Machine-learning estimates, not calculations

Calculations on As on O's site next to Sr on Hf's site in HfZrO4 [Pc] (an ordered alloy) with surrogate DFT-HSE06 (remark: shallow levels aren't counted) yield a (-/+) CTL above the VBM of 2.58 eV. With estimated DFT-HSE06, we obtain for tantalum on the gallium site paired with zirconium on the gallium site in GaAs an E_b (neutral pair from neutral constituents, positive = bound) of 0.18 eV. With estimated DFT-HSE06, we obtain for silver on the silicon site paired with interstitial potassium in alpha-quartz SiO2 an E_b (Fermi energy at mid-gap, positive = bound) of 2.94 eV. Calculations on v_Te-mediated S_Te diffusion in ZnTe (q=+2) with estimated DFT-HSE06 yield a migration barrier of 1.44 eV.